Estimates, from a fitted model

Columns: ML-estimated dielectric constant; ML-estimated heat conductivity [W/(m K)]; ML-estimated bulk modulus [gigapascals]; ML-estimated characteristic Debye temperature [K]; ML-estimated highest phonon frequency ω_max [wavenumbers]
NiCu2B2O6 [P21/c] is 7.1, 4.41, 105, 481, 1300
LiGeB0.97Y0.03O4 is 6.5, 8.3, 91, 598, 1000
barium titanium oxide (Ba2Ti3O8) [No. 12] is 55, 2.25, 116, 437, 780
TbAg12N3O15 is 10.9, 0.80, 67, 192, 1100
Sr4ErB3O10 is 10.5, 1.56, 81, 409, 1300
Ba2.85Ca0.15LaNb3O12 is 49.9, 1.08, 106, 385, 850
copper bismuth oxide (Cu2Bi2O5) is 19.7, 2.11, 65, 269, 620
vanadium tin sulfide (V4SnS8) is 14.8, 2.03, 77, 350, 430